Properties predicted by machine learning for possibly hypothetical materials:

an ML model of a learned potential gives amorphous Si22As13Sb30Se35 a density (d) of 4.4 g/cc.
ML-r2SCAN gives a (0001)-oriented MgTiS2 surface (space group P63/mmc) (from the bulk band edges) an ionization energy of 3.7 eV.
an ML model of a dielectric-dependent hybrid + SOC gives Y0.5Bi0.5ScO3/Sr0.5Pb0.5TiO3 on SrSnO3(001) (remark: this method failed a lab check) a VBO (first layer − the second layer) of -0.1 eV.
ML-r2SCAN+U predicts that Bi4Mn3ScO12 (space group C2) has a bulk elastic modulus of 105 GPa.
ML-r2SCAN+rVV10 gives amorphous Zr33Te34S33 (remark: a learned potential made the glass) an energy of formation of -1.0 eV/atom.
ML-r2SCAN gives Sc4Bi5Pd5Au7 (space group C2/m) a bulk elastic modulus of 100 GPa.
an ML model of a learned potential gives amorphous Sb93Ti7 oxide a density (d) of 4.4 g/cc.
ML-r2SCAN+U predicts that a (1 0 0)-oriented NbVO5 surface (space group Cc) (from the bulk band edges) has an ionization energy of 8.6 eV.